Machine-learning estimates, not calculations

Q: What does estimated HSE06 give for the In_Hf-F_i complex in o-HfO2 (Pca21)?
A: The binding energy of the complex formed via In_Hf(-1) + F_i(+1) → In_Hf–F_i(0) is 0.94 eV.

Q: What does surrogate HSE06 give for Mg on Ga's site next to a vacancy of Ga in wurtzite GaN?
A: The binding energy (positive if they attract) (Fermi level at the conduction band's bottom) is -1.33 eV.